NaBeP3Ir5 [I4mm] | ML-r2SCAN meta-GGA | Debye characteristic temperature: 335 K
film of LaTaO4(100) on Ba2ZnSb2(110), fit 2 | ML-r²SCAN+rVV10 | minimum distance across the interface d_min: 2.60 Å
film of DyH2(111) on ZnSnSb2(110) | ML-r²SCAN+rVV10 | interface dipole potential step ΔV: -1.45 eV
RuCeBa3O6 [R-3c] | ML-r2SCAN meta-GGA | energy of the lowest non-ferromagnetic order relative to the ferromagnetic state: -1 meV per magnetic atom